Surrogate-model predictions

[ML-predicted HSE06] zinc-blende GaP in #216, fluorine–phosphorus defect pair (Fᵢ–Pᵢ): Eb for Fᵢ⁰ + Pᵢ⁺¹ ⇌ (Fᵢ-Pᵢ)⁺¹ (energy released on pairing) = 1.31 eV
[ML-HSE06] wurtzite AlN, arsenic–carbon defect pair (AsN–CN): Eb for Fermi level in the middle of the gap (energy released on pairing) = 0.11 eV
[ML-predicted HSE06] InGaZnO₄ in #10, hafnium–titanium defect pair (HfIn–TiGa), an ordered alloy: Eb for Fermi level at the conduction band minimum (energy released on pairing) = -0.12 eV
[surrogate HSE06] α-quartz GeO2 in P3121, Be on Ge's site next to Na on Ge's site: Eb for Be_Ge⁰ + Na_Ge⁻¹ ⇌ (Be_Ge-Na_Ge)⁻¹ (energy released on pairing) = 2.49 eV
[ML-predicted HSE06] sphalerite-type CdTe, lanthanum–tellurium defect pair (LaCd–TeCd): Eb for neutral pair from neutral constituents (energy released on pairing) = 0.15 eV
[ML-predicted HSE06] α-Al₂O₃ in #167, iron–iron defect pair (FeAl–FeAl): Eb for Fermi level at the valence band maximum (energy released on pairing) = -1.36 eV
[ML-predicted HSE06] wurtzite ZnO in #186, molybdenum–sulfur defect pair (MoZn–SO): Eb for Mo_Zn⁺³ + S_O⁰ ⇌ (Mo_Zn-S_O)⁺³ (energy released on pairing) = -0.1 eV
[surrogate HSE06] diamond cubic Si in #227, palladium–carbon defect pair (Pd_Si–Cᵢ): Eb for Pd_Si⁰ + Cᵢ⁰ ⇌ (Pd_Si-Cᵢ)⁰ (energy released on pairing) = 1.6 eV
[ML-HSE06] β-Ga₂O₃ in #12, molybdenum–titanium defect pair (MoGa–TiGa): Eb for Mo_Ga⁺² + Ti_Ga⁺¹ ⇌ (Mo_Ga-Ti_Ga)⁺³ (energy released on pairing) = -0.69 eV
[ML-predicted HSE06] zinc-blende SiGe in F-43m, Pd on Si's site next to interstitial N, an ordered alloy: Eb for Pd_Si⁰ + Nᵢ⁺¹ ⇌ (Pd_Si-Nᵢ)⁺¹ (energy released on pairing) = 0.65 eV
[ML-predicted HSE06] β-Si3N4 in P63/m, P on N's site next to Ti on Si's site: Eb for P_N⁺² + Ti_Si⁰ + h⁺ ⇌ (P_N-Ti_Si)⁺³ (energy released on pairing) = 1.44 eV
[ML-predicted HSE06] alpha-quartz SiO2 in P3221, C on Si's site next to interstitial Li: Eb for C_Si⁰ + Liᵢ⁻¹ + e⁻ ⇌ (C_Si-Liᵢ)⁻² (energy released on pairing) = 2.4 eV